# ML estimates for materials that may not exist

Calculations on the (40-1) surface of Pd8PtIn2 (C2/m) with an ML model of the study of adsorption in HSE06 (starting from r²SCAN's structures) yield an adsorption energy E_ads of CO calculated with the HSE06 hybrid functional of -2.04 eV.
Calculations on the (11-22) surface of hexagonal Pt7PdZn6Te (P-6m2) with ML-RPBE yield an energy of adsorption of CO (GGA-RPBE) of -1.28 eV.
With ML-RPBE, we obtain for the (111) surface of tetragonal MgZnSn2 (P4/mmm) an energy of adsorption of CO (GGA-RPBE) of -0.18 eV.
With an ML model of the study of adsorption in HSE06+D4 (starting from r²SCAN's structures), we obtain for the (010) surface of PdTe4 (P1) an energy of adsorption of OH from the D4-corrected HSE06 hybrid functional of 1.07 eV.
Calculations on the (001) surface of La2Rh2Pd (Immm) with an ML model of the study of adsorption in HSE06+D4 (starting from r²SCAN's structures) yield an energy of adsorption of OH from the D4-corrected HSE06 hybrid functional of -1.86 eV.
Calculations on the (11-1) surface of monoclinic NaBS2O8 (P2/c) with ML-RPBE yield an energy of adsorption of CH3 (GGA-RPBE) of 1.82 eV.
With ML-RPBE, we obtain for the (10-14) surface of rhombohedral ScMo2Mn9 (R-3m) an E_ads(N) from RPBE of -1.85 eV.
With ML-RPBE, we obtain for the (100) surface of orthorhombic Y2Ga2AgAu4 (Pbam) an E_ads(C) from RPBE of 3.11 eV.
Calculations on the (112) surface of tetragonal Sr30YNb2Al3Ge17 (I422) with ML-RPBE yield an E_ads(H) from RPBE of -0.71 eV.
Calculations on the (110) surface of LiRhAl2 (Fm-3m) with ML-RPBE yield an energy of adsorption of CO (GGA-RPBE) of -1.05 eV.
With ML-RPBE, we obtain for the (111) surface of cubic PdIn3 (Pm-3m) an E_ads(H) from RPBE of 0.41 eV.
Calculations on the (110) surface of cubic CrNi3 (Pm-3m) with ML-RPBE yield an energy of adsorption of OOH (GGA-RPBE) of 2.76 eV.